| Crystal | Space group | Theory | Result |
|---|---|---|---|
| Ca3PbNiO6 | R-3c | ML-r²SCAN+U and HSE06 | infrared intensity I_IR of the strongest IR-active phonon 1465 km/mol |
| Al4As4CdO | R3m, no. 160 | ML-r²SCAN | highest polar longitudinal optical phonon frequency 640 1/cm |